Surrogate-model predictions

At the ML-predicted HSE06 level, one Se atom in place of a host S atom paired with a single Mg atom replacing Mo at nearest-neighbour distance in bulk 2H-MoS2 shows an energy gain upon Mg_Mo(-2) + Se_S(0) → Mg_Mo–Se_S(-2) of 0.06 eV.

At the surrogate HSE06 level, the Si_C-Li_i pair in diamond (C) shows a neutral-state association energy of 0.49 eV.

At the surrogate HSE06 level, an interstitial Cu atom immediately neighbouring Si on the Al sublattice in α-Al2O3 shows a binding energy for Si_Al(+1) + Cu_i(+2) → Si_Al–Cu_i(+3) of -0.68 eV.

According to surrogate HSE06, the Sn interstitial in charge state 0 in ZrO2 (tetragonal) has a rate-limiting migration barrier of 1.19 eV.

At the surrogate HSE06 level, Li on Hf's site next to Sr on Hf's site in HfO2 (Pca21) (remark: shallow levels aren't counted) shows a E(-3/-5) − E_VBM of 2.38 eV.

According to ML-estimated r2SCAN, S migration by the vacancy mechanism in SiC (F-43m) (3C, on Si's site, paired with a vacancy of Si, charge -2) has an energy barrier for diffusion (excluding formation) of 4.37 eV.

According to surrogate HSE06, the B_Sn-K_Sn complex in alpha-SnO (P4/nmm) has a binding energy for all-neutral constituents of 1.2 eV.

At the ML-predicted HSE06 level, the Al-on-Cu substitution next to a single I atom replacing O in cuprite Cu2O (remark: shallow levels aren't counted) shows a ε(0/-1) measured down from the conduction band edge of 0.16 eV.

According to estimated HSE06, Hf on B's site next to Na on B's site in c-BN (remark: shallow levels aren't counted) has a location of ε(+1/0) above the valence band edge of 1.19 eV.

According to surrogate HSE06, the first-neighbour pair formed by one Sr atom in place of a host Hf atom and Si at a site normally held by Hf in HfSiO4 (I41/amd) (remark: shallow levels aren't counted) has a +2/+1 charge-state transition energy above the VBM of 0.19 eV.

At the ML-predicted HSE06 level, the C_N-Se_N complex in wurtzite GaN shows a binding energy for C_N(-1) + Se_N(+1) → C_N–Se_N(0) of 0.5 eV.

According to ML-estimated HSE06, the Mn_In-K_i pair in bixbyite In2O3 (Ia-3) has a binding energy when E_F lies at mid-gap of 0.04 eV.

At the ML-predicted HSE06 level, In on the Zr site beside Ca on the Hf site in HfZrO4 (Pc) (an ordered alloy) shows a binding energy (positive if they attract) (between neutral defects) of 0.65 eV.

At the ML-HSE06 level, the 1NN complex of substitutional Zn on the Si site with the Be-on-Si substitution in α-quartz SiO2 (P3221) (remark: shallow levels aren't counted) shows a distance of the -1/-2 level below the conduction band of 4.57 eV.

At the surrogate HSE06 level, Br on N's site next to Ga on Al's site in wurtzite AlN (P63mc) (remark: shallow levels aren't counted) shows a charge transition level (+2/0) below the conduction band minimum of 1.45 eV.

According to ML-predicted HSE06, Al occupying one B site paired with an interstitial N atom at nearest-neighbour distance in c-BAs (remark: shallow levels aren't counted) has a transition level above valence band (+1/0) of 0.33 eV.